Neural-network predictions (not first-principles results):

Formula  Symmetry  Case  Functional  Remark  Result
trigonal B<sub>3</sub>BeTaW  P3m1  -  ML-r2SCAN meta-GGA  -  intrinsic resistivity at 300 K 13.7 micro-ohm cm
P4<sub>2</sub>/nmc HfO<sub>2</sub>(001) with an Immm Na<sub>2</sub>PtO<sub>2</sub>(011) overlayer, fit 2  -  -  ML-r2SCAN+rVV10 with HSE06 band edges  -  E<sub>v</sub>(film) - E<sub>v</sub>(substrate) 4.01 eV
orthorhombic LaPd<sub>4</sub>Pt(112) surface  Cmmm  -  ML-RPBE  -  H adsorption energy (RPBE) -0.54 eV
Na2Co5O10  P1  -  ML-r2SCAN+U  -  electron effective mass m* 14.9 m₀
orthorhombic GeMn  Cmcm  Ge<sub>i</sub> diffusion, path: the easiest  ML-r2SCAN on a learned potential's paths  -  diffusion barrier 0.35 eV
AgBiS2  P21/m  -  ML-r2SCAN+rVV10  -  effective mass of holes 0.62 m₀
Ac2O3  P-3m1  neutral O vacancy, O-rich  ML-r2SCAN meta-GGA  -  formation enthalpy 6.55 eV
CrAsS<sub>4</sub> homobilayer  -  -  ML-r2SCAN+rVV10  this method failed a lab check  work of separation 0.263 J/m^2
amorphous As15Sb11Te74  -  -  ML-r2SCAN with HSE06's shift  a learned potential made the glass; this method failed a lab check  estimated Tauc-plot optical bandgap 0.55 eV
tetragonal In<sub>2</sub>Li<sub>3</sub>Mn<sub>3</sub>O<sub>18</sub>Re<sub>2</sub>  I4<sub>1</sub>/a  -  ML-r2SCAN meta-GGA  -  estimated band-gap energy 0.60 eV
orthorhombic CoPdRhTi  Pmmm  -  ML-r2SCAN meta-GGA  -  plasma frequency 4.22 eV
antifluorite Na<sub>2</sub>O  -  point defect V<sub>Na</sub>  ML-HSE06 hybrid DFT  further charges may be stable  (0/-) CTL above the VBM 0.85 eV